Machine-learning estimates, not calculations

[ML-estimated HSE06 hybrid DFT] α-Al2O3 [R-3c, #167], complex formed by a Be-for-Al substitution and a Ti-for-Al substitution: E_bind (positive means attraction) for Be_Al′ + Ti_Al^{×} ⇌ (Be_Al-Ti_Al)′ = 0.21 eV
[surrogate HSE06 hybrid DFT] sinoite (Si2N2O), complex formed by a C-for-O substitution and a Ti-for-Si substitution (remark: shallow levels aren't counted): triple acceptor level (2-/3-) above Ev = 6.51 eV
[ML-predicted HSE06 hybrid DFT] cubic Y2O3, complex formed by Ni in an interstitial position and an O self-interstitial (remark: shallow levels aren't counted): double acceptor level (-/2-) above Ev = 3.76 eV
[estimated HSE06 hybrid DFT] 4H-SiC [P63mc], Al on Si's site next to O on Si's site (remark: shallow levels aren't counted): acceptor level (0/-) above Ev = 1.68 eV
[ML-predicted HSE06 hybrid DFT] monoclinic HfO2 [P21/c], P on Hf's site next to Sr on Hf's site (remark: shallow levels aren't counted): transition level (+/-) above Ev = 1.26 eV
[ML-predicted HSE06 hybrid DFT] cubic BAs [F-43m], Ti on B's site next to a vacancy of As: E_bind (positive means attraction) for Fermi level in the middle of the gap = 2.56 eV
[surrogate r2SCAN meta-GGA] Ni, C–vacancy pair moving on the Ni sublattice: migration barrier = 1.23 eV
[surrogate r2SCAN meta-GGA] α-quartz GeO2, interstitial Cu (Cu_i) diffusion, q=0: migration barrier = 0.17 eV
[ML-estimated r2SCAN meta-GGA] GaN [P63mc], Ru migration by the interstitial mechanism, wurtzite, charge +1: migration barrier = 1.22 eV
[ML-estimated HSE06 hybrid DFT] diamond (C), complex formed by a B substitutional and a Ga substitutional: E_bind (positive means attraction) for Fermi level at the conduction band minimum = -2.74 eV
[ML-r2SCAN meta-GGA] fluorite-type CaF2, interstitial As (As_i) diffusion, q=+1: migration barrier = 1.18 eV
[surrogate HSE06 hybrid DFT] zinc blende SiGe [F-43m, #216], complex formed by a S-for-Si substitution and a Se-for-Ge substitution, compositionally ordered alloy (remark: shallow levels aren't counted): double donor level (2+/+) above Ev = 0.65 eV
[ML-HSE06 hybrid DFT] m-ZrO2, complex formed by an O-site vacancy and F in an interstitial position (remark: shallow levels aren't counted): acceptor level (0/-) above Ev = 4.38 eV
[ML-HSE06 hybrid DFT] wurtzite AlN [P63mc], Si on Al's site next to interstitial Al: E_bind (positive means attraction) for Si_Al^{•} + Al_i^{•} ⇌ (Si_Al-Al_i)^{••} = 0.25 eV
[ML-estimated HSE06 hybrid DFT] rutile SnO2 [P42/mnm], La on Sn's site next to a vacancy of Sn: E_bind (positive means attraction) for neutral defects = 2.48 eV
[surrogate HSE06 hybrid DFT] BN [F-43m], C on B's site next to interstitial Cu (remark: shallow levels aren't counted): triple donor level (3+/2+) above Ev = 0.35 eV